Rough figures, taken from calculations and perturbed at random

wurtzite BeO, Ga in interstitial configuration [+1] by approximate HSE06 -> migration barrier (within the (0 0 1) plane) 1.88 eV
diamond, Ag in interstitial configuration [+1] by approximate HSE06 -> kinetic barrier to long-range diffusion (in all three dimensions) 3.89 eV